Estimates for ideal, clean interfaces

Ni3Sn4(100) [C2/m] deposited on AlTi4N3(0001) [P6_3/mmc]
functional: ML-estimated r2SCAN+rVV10
ideal work of separation (W_sep): 4.02 J/m²

Cmcm ScSi(010) on C2/m Sb2AsS2(20-1)
functional: ML-estimated r2SCAN+rVV10
remark: this method failed a lab check: work of separation
ideal work of separation (W_sep): 1.29 J/m²

Be2C(111) [Fm-3m] deposited on Cu2ZnSnS4(100) [I-4]
functional: ML-estimated r2SCAN+rVV10
ideal work of separation (W_sep): 0.62 J/m²

InF3(01-12) [R-3c] deposited on ZrSiO4(100) [I4_1/amd]
functional: ML-estimated r2SCAN+rVV10
ideal work of separation (W_sep): 1.55 J/m²